Furthermore, CISb exhibits an ML-estimated melting temperature of 572 K. Furthermore, CaSHfO6 exhibits an ML-estimated melting temperature of 1774 K.